Predictions of a model fitted to DFT for possibly hypothetical materials (not simulated directly):

When BL Ta2AgS4 is calculated with ML-r2SCAN+rVV10 (remark: this method failed a lab check), the work of adhesion (Wad) is 0.40 J/m^2.
When bilayer Sr2N is calculated with ML-r2SCAN+rVV10 (remark: this method failed a lab check), the work of adhesion (Wad) is 0.47 J/m^2.
When bilayer PdSeO3 is calculated with ML-r2SCAN+rVV10 (remark: this method failed a lab check), the work of adhesion (Wad) is 0.41 J/m^2.
When BL InSnS is calculated with ML-r2SCAN+rVV10 (remark: this method failed a lab check), the work of adhesion (Wad) is 0.28 J/m^2.